Learned estimates of DFT results for materials that may not exist.

[ML-r2SCAN+rVV10] silicon magnesium oxynitride glass (Si0.5Mg0.5O0.797N0.468) (remark: a learned potential made the glass): density = 2.88 g/cm3